Estimates, from a fitted model

# ML-estimated bandgap [electronvolts]; ML-estimated thermal conductivity λ [W/(m K)]; ML-estimated average atomic volume [Å³]; ML-estimated Debye characteristic temperature [K]
LaScS3 = 2.2 1.75 22.4 330
Rb10Cd4Ge4O17 = 3.6 1.45 18.35 248
PrMgPO = 2.2 4.07 18.61 411
hexagonal Al0.44In0.56N (No. 186) = 2.5 25.2 12.95 526
Zn2CrSO7 = 3.5 2.14 12.18 405
CsI0.1Cl0.9 = 7.4 0.72 37.0 163
Na2Zn(SiSe3)2 = 3.0 0.93 25.3 199
Al2As2Ca = 1.0 7.7 23.0 363
Tb0.9Al0.1BS3 = 2.7 1.64 19.15 328
Sr2GeO4 = 5.1 2.61 15.02 401
RbSmTe2 = 2.2 1.48 38.0 172
FeSi0.56Ge0.44 = 0.09 4.81 11.81 520
Ag2MgSi2S6 = 3.1 0.62 20.8 269
La2Co2S2O3 = 1.5 2.60 15.94 320
CaZrO0.34S2.66 = 2.3 1.59 20.6 352
CdSi = 0.70 24.3 20.3 266